Compound	Symmetry	Functional	Hole mass [m_e]
K3Tl2Cl9	R-3c, No. 167	ML-r2SCAN+rVV10	2.61
CsTbMgTe3	Cmcm, No. 63	ML-r2SCAN+rVV10	0.58
thallium hexafluorosilicate (Tl2SiF6)	Fm-3m, No. 225	ML-r2SCAN	2.19
Cs3Hg2PuO6	C2/m	ML-r2SCAN	4.6
AlGaN2O8	P-1	ML-r2SCAN+rVV10	4.2
K2PbNpS4	P2/m, No. 10	ML-r2SCAN+rVV10	0.97
Y2MoO6	I-42m, No. 121	ML-r2SCAN	2.74
Cs4LaPu3Se8	R-3m, No. 166	ML-r2SCAN+rVV10	4.6
Ca2SnTe4	Pnma, No. 62	ML-r2SCAN+rVV10	0.92
Be(SCN)2	P-4m2, No. 115	ML-r2SCAN+rVV10	1.21
BiH2CAl2O6	P-1, No. 2	ML-r2SCAN	2.85
CaRuCl2F4	C2/m	ML-r2SCAN+rVV10	9.7
Ca2ZnSi2O7	P-421m	ML-r2SCAN	3.5
HgGaF4	P21/c, No. 14	ML-r2SCAN	4.1
RaGd2ZnF10	Aea2, No. 41	ML-r2SCAN	12.0
AuSbSe2	C2/c, No. 15	ML-r2SCAN+rVV10	0.62
NiTc2O8	P-3m1, No. 164	ML-r2SCAN+U	4.0
chromium selenide bromide (CrSeBr)	Pmmn, No. 59	ML-r2SCAN+rVV10	0.65
BaMg2S3	C2/m	ML-r2SCAN+rVV10	0.97
Cs2Li3ScHgBr9F	P21/c, No. 14	ML-r2SCAN+rVV10	3.6
MgSb(BF4)2F3	R3, No. 146	ML-r2SCAN+rVV10	9.4
Ca6Sb2O11	P1, No. 1	ML-r2SCAN	7.8
GeBiSbO6	P-31c, No. 163	ML-r2SCAN	0.64
Er2Mg3Zr3O12	Cm, No. 8	ML-r2SCAN	4.0